Machine-learning estimates, not calculations

CuS(0001) [P6_3/mmc] on Ir(111) [Fm-3m]
functional: estimated r2SCAN+rVV10
work of separation (WoS): 2.41 J m-2

YPtSb(110) [F-43m] on AgInS2(110) [I-42d]
functional: estimated r2SCAN+rVV10
work of separation (WoS): 1.4 J m-2

YPt2(110) [Fd-3m] on VTc(111) [Pm-3m]
functional: estimated r2SCAN+rVV10
work of separation (WoS): 4.25 J m-2

I4/mmm Gd2BiO2(101) on Pm-3n Nb3Au(100)
functional: estimated r2SCAN+rVV10
work of separation (WoS): 2.53 J m-2

RbHoS2(0001) [R-3m] on BeTe(111)A [F-43m]
functional: estimated r2SCAN+rVV10
work of separation (WoS): 0.26 J m-2

LaMg(100) [Pm-3m] on Th2N2Te(102) [I4/mmm]
functional: estimated r2SCAN+rVV10
remark: this method failed a lab check: work of separation
work of separation (WoS): 1.37 J m-2

Pm-3m LaPb3(110) on Fddd Sc2Te3(001)
functional: estimated r2SCAN+rVV10
remark: this method failed a lab check: work of separation
work of separation (WoS): 0.93 J m-2

SnO(001) [P4/nmm] on Sc2Se3(001) [Fddd]
functional: estimated r2SCAN+rVV10
work of separation (WoS): 0.43 J m-2

Bi4Se3(0001) [R-3m] on KErS2(10-11) [R-3m]
functional: estimated r2SCAN+rVV10
remark: this method failed a lab check: work of separation
work of separation (WoS): 0.29 J m-2

Al(100) [Fm-3m] on CuAl(10-1) [C2/m]
functional: estimated r2SCAN+rVV10
work of separation (WoS): 2.15 J m-2

Mo5Si3(101) [I4/mcm] on PtCoO2(0001) [R-3m]
functional: estimated r2SCAN+rVV10
work of separation (WoS): 6.3 J m-2

P63/mmc SrIn2P2(0001) on P4/nmm LaOF(001)
functional: estimated r2SCAN+rVV10
work of separation (WoS): 0.84 J m-2

TiTe2(0001) [P-3m1] on HfSiO4(101) [I4_1/amd]
functional: estimated r2SCAN+rVV10
remark: this method failed a lab check: work of separation
work of separation (WoS): 0.47 J m-2

Nb3Sn(110) [Pm-3n] on ScNbO4(010) [P2/c]
functional: estimated r2SCAN+rVV10
remark: this method failed a lab check: work of separation
work of separation (WoS): 1.85 J m-2

Mo(100) [Im-3m] on W2B(001) [I4/mcm]
functional: estimated r2SCAN+rVV10
work of separation (WoS): 5.58 J m-2

R3m GeTe(11-20) on R-3m CuInO2(01-12)
functional: estimated r2SCAN+rVV10
work of separation (WoS): 0.77 J m-2

Fm-3m Pt(100) on P63/mmc NiSb(0001)
functional: estimated r2SCAN+rVV10
work of separation (WoS): 4.07 J m-2

ZrSi2(021) [Cmcm] on PbBr2(001) [Pnma]
functional: estimated r2SCAN+rVV10
remark: this method failed a lab check: work of separation
work of separation (WoS): 0.47 J m-2

Fm-3m NdSb(100) on Fm-3m BaS(100)
functional: estimated r2SCAN+rVV10
remark: this method failed a lab check: work of separation
work of separation (WoS): 0.98 J m-2

VIr3(100) [Pm-3m] on LiOH(001) [P4/nmm]
functional: estimated r2SCAN+rVV10
remark: this method failed a lab check: work of separation
work of separation (WoS): 0.83 J m-2

La2BiO2(101) [I4/mmm] on Ti2O(01-11) [P-3m1]
functional: estimated r2SCAN+rVV10
work of separation (WoS): 1.79 J m-2

Cr3C2(001) [Pnma] on DyCl3(001) [Cmcm]
functional: estimated r2SCAN+rVV10
remark: this method failed a lab check: work of separation
work of separation (WoS): 1.03 J m-2

Zr5Si3(10-10) [P6_3/mcm] on Bi2GeO5(110) [Cmc2_1]
functional: estimated r2SCAN+rVV10
remark: this method failed a lab check: work of separation
work of separation (WoS): 3.48 J m-2

Pm-3m SrTl(100) on C2/c Cu6Sn5(001)
functional: estimated r2SCAN+rVV10
work of separation (WoS): 1.73 J m-2

Al(111) on Mo5Si3(101) (W5Si3 structure)
functional: estimated r2SCAN+rVV10
remark: this method has passed no lab check, and failed one on pairs that react
interfacial cleavage energy: 3.33 J m-2

Ni2Ge(101) [Pnma] on YB2(11-20) [P6/mmm]
functional: estimated r2SCAN+rVV10
work of separation (WoS): 3.11 J m-2

VB(010) [Cmcm] on Fe3C(010) [Pnma]
functional: estimated r2SCAN+rVV10
work of separation (WoS): 5.47 J m-2

TiSi(001) [Pnma] on Ni(111) [Fm-3m]
functional: estimated r2SCAN+rVV10
work of separation (WoS): 3.76 J m-2

Pnma HfSi(001) on I4/mmm WSi2(110)
functional: estimated r2SCAN+rVV10
work of separation (WoS): 3.17 J m-2

PdGa(110) [P2_13] on C(110) [Fd-3m]
functional: estimated r2SCAN+rVV10
remark: this method failed a lab check: work of separation
work of separation (WoS): 3 J m-2

R-3m Ba3As2O8(01-12) on P21/c LaTaO4(100)
functional: estimated r2SCAN+rVV10
work of separation (WoS): 1.43 J m-2

P63/mmc Ti3SiC2(0001) on C2/c CaAl4O7(110)
functional: estimated r2SCAN+rVV10
remark: this method failed a lab check: work of separation
work of separation (WoS): 2.4 J m-2